{"compound": "Rh4Ga14Al4Ti3", "space_group": "Pmmm, no. 47", "system": "(112)-oriented surface", "method": "ML-r²SCAN", "surface energy γ [J m⁻²]": 1.3}
{"compound": "AuPd7Cu24Ca24", "space_group": "Amm2, no. 38", "method": "ML-r²SCAN", "K0 [GPa]": 50}
{"compound": "C12H13FO4", "space_group": "P21, no. 4", "method": "ML-r²SCAN+rVV10", "electron band mass [m₀]": 8}
{"compound": "ZnAg2SiTe4", "space_group": "I-4, no. 82", "system": "zinc on the silicon site", "method": "ML-r²SCAN+rVV10 with HSE06 band edges", "remark": "further charges may be stable", "acceptor ionization energy (0/-1) [eV]": 0.2}
{"compound": "BiFeTe2O", "space_group": "C2/m, no. 12", "system": "migration of the bismuth vacancy, ion charge: 3, path: the easiest", "method": "ML-HSE06 on a learned potential's paths", "migration barrier Em [eV]": 1.1}
{"compound": "GaN(0001) covered by ScIn3", "method": "ML-r²SCAN with HSE06 band edges", "remark": "this method failed a lab check", "electron Schottky barrier [eV]": 0.8}
{"compound": "Au(001) deposited on orthorhombic perovskite-type CaZrO3(001)", "method": "ML-r²SCAN+rVV10 with HSE06 band edges", "electron Schottky barrier [eV]": 2.6}
{"compound": "PbSnO3–NaSbO3 heterointerface (substrate: NdScO3(001))", "method": "an ML model of a dielectric-dependent hybrid with spin–orbit coupling", "remark": "this method failed a lab check", "valence band offset of PbSnO3 with respect to NaSbO3 [eV]": 1.1}
{"compound": "tetragonal InGaP2(100) [zincblende (110)]/hexagonal Ru(10-11) interface, fit 3", "method": "ML-r²SCAN+rVV10", "remark": "this method failed a lab check", "interface separation energy [J m⁻²]": 3.4}
{"compound": "Li2YPuTe4", "space_group": "P2/m", "system": "(10-1) surface", "method": "ML-r²SCAN", "surface energy γ [J m⁻²]": 0.3}
{"compound": "NiPbSe3", "space_group": "Pnma, no. 62", "method": "ML-r²SCAN+rVV10", "estimated VBM–CBM gap [eV]": 0.0}
{"compound": "PbTiO3–K0.5Na0.5TaO3 heterointerface (substrate: LaAl0.75Ga0.25O3(001))", "method": "an ML model of a dielectric-dependent hybrid with spin–orbit coupling", "remark": "this method failed a lab check", "conduction band offset of K0.5Na0.5TaO3 with respect to PbTiO3 [eV]": 0.3}
{"compound": "Nb2ZrMgO8", "space_group": "P2, no. 3", "system": "hydrogen interstitial, under the most favorable growth conditions for the defect", "method": "ML-r²SCAN with HSE06 band edges", "remark": "further charges may be stable", "midgap formation energy [eV]": -0.2}
{"compound": "FeSc", "space_group": "P6/mmm", "method": "ML-r²SCAN", "enthalpy of formation [eV/atom]": 0.0}
{"compound": "K3SbTe3", "space_group": "P213, no. 198", "system": "at T = 300 K", "method": "ML-r²SCAN+rVV10", "monoisotopic lattice thermal conductivity [W/mK]": 0.3}
{"compound": "Al4GeAs2Se", "space_group": "P-42m", "method": "ML-r²SCAN", "high-frequency relative permittivity": 9}
{"compound": "AlGaRh4Y2", "space_group": "P-3m1, no. 164", "method": "ML-r²SCAN", "enthalpy of formation [eV/atom]": -0.9}
{"compound": "amorphous Si0.66Ti0.34O2", "method": "ML-r²SCAN", "remark": "a learned potential made the glass", "per-atom formation energy [eV/atom]": -2.9}
{"compound": "BeCdS2", "space_group": "I-42d, no. 122", "method": "ML-DD-RSH-CAM with spin-orbit coupling", "estimated VBM–CBM gap [eV]": 4.1}
{"compound": "Al3Cu2Dy", "space_group": "P6/mmm, no. 191", "method": "ML-r²SCAN", "enthalpy of formation [eV/atom]": -0.5}
{"compound": "CuNi2P2O8", "space_group": "P21/c, no. 14", "system": "(010)-oriented surface, from the bulk band edges", "method": "ML-HSE06", "ionisation energy [eV]": 8.9}
{"compound": "P4/nmm PrSF(001) on I-42d ZnSiAs2(101), fit 2", "method": "ML-r²SCAN+rVV10", "remark": "this method failed a lab check", "interface separation energy [J m⁻²]": 0.4}
{"compound": "PtAu3", "space_group": "P4/mmm", "method": "ML-r²SCAN", "K0 [GPa]": 178}
{"compound": "GaRbPo2", "space_group": "C2/c, no. 15", "method": "ML-r²SCAN", "electron band mass [m₀]": 0.4}
{"compound": "AuLaBaSe3", "space_group": "P21/m, no. 11", "method": "ML-r²SCAN+rVV10", "electron band mass [m₀]": 0.4}
{"compound": "MoAl2O6", "space_group": "P42/mcm, no. 132", "system": "(102)-oriented surface", "method": "ML-r²SCAN", "surface energy γ [J m⁻²]": 1.0}
{"compound": "Pt(111) deposited on TaN-terminated ε-Fe2N-type Ta2N(11−21)", "method": "ML-r²SCAN+rVV10", "remark": "this method failed a lab check", "work of interfacial separation per unit area [J m⁻²]": 5.0}
{"compound": "Ni3Dy2B6", "space_group": "Cmmm, no. 65", "method": "ML-PBEsol", "electron-phonon resistivity at 300 K [μΩ-cm]": 25}
{"compound": "cubic LuPd(110)/cubic MgAl2O4(100) interface", "method": "ML-r²SCAN+rVV10", "remark": "this method failed a lab check", "interface separation energy [J m⁻²]": 2.6}
{"compound": "Zn2Ta", "space_group": "I4/mmm, no. 139", "method": "ML-r²SCAN, quasi-harmonic to first order", "r²SCAN orientation-averaged coefficient of linear thermal expansion at 300 K [10⁻⁶/K]": 12}
{"compound": "KTa0.5Nb0.5O3/Ca0.5Pb0.5SnO3 on SrTiO3(001)", "method": "an ML model of a dielectric-dependent hybrid with spin–orbit coupling", "remark": "this method failed a lab check", "conduction band offset of Ca0.5Pb0.5SnO3 with respect to KTa0.5Nb0.5O3 [eV]": 1.1}
{"compound": "Ga4Pt6Ba", "space_group": "Pnma, no. 62", "method": "ML-r²SCAN", "estimated VBM–CBM gap [eV]": 0.0}